Surrogate-model predictions

| Formula | Space group | System | Functional | Remark | Result |
|---|---|---|---|---|---|
| HfZrO4 | Pc | C substituting for Hf as a nearest neighbour of B at a site normally held by Zr, an ordered alloy | estimated HSE06 | shallow levels aren't counted | +3/+2 charge-state transition energy above the VBM 0.86 eV |
| β-Ga2O3 | - | single Ni interstitial directly beside substitutional Zr on the Ga site | ML-estimated HSE06 | shallow levels aren't counted | position of the +2/+1 level above the VBM 2.78 eV |